1. LaSe₄SiTl [No. 4]: ML-G0W0 with spin-orbit coupling predicted band gap 3.15 eV
2. lanthanum erbium oxide (La₃ErO₆) [No. 148]: ML-DFT-HSE06 (remark: 4f levels left out) predicted band gap 5.44 eV
3. rubidium cobalt bromide (Rb₃CoBr₅) [No. 38]: ML-DFT-HSE06 predicted band gap 4.10 eV
4. O₆PTl₃Y₂ [No. 12]: ML-DFT-HSE06 predicted band gap 1.93 eV
5. CdAgCuF6 [P312]: ML-DFT-HSE06 predicted band gap 1.13 eV
6. In2Ga2Te3Se3 [P1]: ML-DFT-HSE06 predicted band gap 1.83 eV
7. CaCo₃F₁₄NpZn [No. 19]: ML-DFT-HSE06 predicted band gap 2.96 eV
8. S₇Sc₂Si₂ [No. 5]: ML-DFT-HSE06 predicted band gap 2.75 eV
9. In7Ga5Se18 [Cm]: ML-DFT-HSE06 predicted band gap 1.54 eV
10. sodium bismuth sulfide (Na₇BiS₂) [No. 92]: ML-HSE06 with spin-orbit coupling predicted band gap 1.03 eV
11. ClLiMo₃O₂₀Zn₇ [No. 1]: ML-DFT-HSE06 predicted band gap 4.41 eV
12. yttrium telluride (Y₂Te) [No. 62]: ML-DFT-HSE06 predicted band gap 0.00 eV